compound & symmetry & method & electronic density of states at the Fermi level N(E$_F$) [per eV per atom] \\
\hline
Au$_9$Ga$_2$Bi & P6/mmm, no. 191 & ML-r²SCAN & 0.31 \\
CaSc6Pd4 & P-6m2 & ML-r²SCAN & 0.9 \\
La$_3$RuIn & Pnma, no. 62 & ML-r²SCAN & 0.68 \\
TiMn$_2$SbPtRh$_2$ & P$\bar{4}$m2, no. 115 & ML-r²SCAN & 0.47 \\
Sr3Mg2P4 & C2/m & ML-r²SCAN+rVV10 & 0.054 \\
YCu$_4$Al$_8$ & I4/mmm, no. 139 & ML-r²SCAN & 0.25 \\
Zr$_2$Ta$_4$C$_3$P$_3$ & C2/c, no. 15 & ML-r²SCAN & 0.23 \\
Sr3Ag2Se2 & Cmmm & ML-r²SCAN & 0.25 \\
Sr$_{10}$Ge$_7$O$_3$ & P$\bar{6}$m2, no. 187 & ML-r²SCAN & 0.25 \\
CrPtB & Cmcm, no. 63 & ML-r²SCAN & 0.45 \\
Y$_3$Ni$_7$Sc$_2$ & Pmma, no. 51 & ML-r²SCAN & 0.67 \\
Co$_3$InAs & Pbcm, no. 57 & ML-r²SCAN & 0.45 \\
La$_4$IrAg$_3$ & P4/mmm, no. 123 & ML-r²SCAN & 0.9 \\
Sc2PdCu2 & P4/mbm & ML-r²SCAN & 0.71 \\
Sr$_3$La$_3$Si$_4$ & Amm2, no. 38 & ML-r²SCAN & 0.35 \\
Ca4As2P & Cmcm & ML-r²SCAN+rVV10 & 0.50 \\
YAu$_6$Ag$_6$ & Immm, no. 71 & ML-r²SCAN & 0.31 \\
Ca$_6$AlIn$_3$ & P2$_1$/m, no. 11 & ML-r²SCAN & 0.29 \\
Y2MgCo4Al3 & P-4m2 & ML-r²SCAN & 0.57 \\
V$_4$GeAs$_4$ & C2/m, no. 12 & ML-r²SCAN+rVV10 & 0.35 \\
YSr$_2$Sn & P6$_3$/mmc, no. 194 & ML-r²SCAN & 0.53 \\
Ca$_2$Al$_4$Ga$_3$Sn & P$\bar{4}$m2, no. 115 & ML-r²SCAN & 0.23 \\
Hf$_2$V$_3$Mo & R$\bar{3}$m, no. 166 & ML-r²SCAN & 1.4 \\
YNiTiS$_5$ & P3, no. 143 & ML-r²SCAN+rVV10 & 0.20 \\
Cr$_3$AlNi$_4$ & I4/mmm, no. 139 & ML-r²SCAN & 0.70 \\
Sr$_6$InAu$_2$N & P2$_1$/c, no. 14 & ML-r²SCAN & 0.58 \\
Ti$_6$CuBi$_2$ & P$\bar{6}$2m, no. 189 & ML-r²SCAN & 0.70 \\
ScGaSb2 & R3m & ML-r²SCAN+rVV10 & 0.17 \\
Zr$_2$Co$_{16}$Au & R3m, no. 160 & ML-r²SCAN & 0.8 \\
La4Al3O10 & I4/mmm & ML-r²SCAN & 0.16 \\
Sc$_4$RuCu$_3$ & P4/mmm, no. 123 & ML-r²SCAN & 0.64 \\
Cu$_2$Pt$_4$InSi$_3$ & P$\bar{4}$m2, no. 115 & ML-r²SCAN & 0.32 \\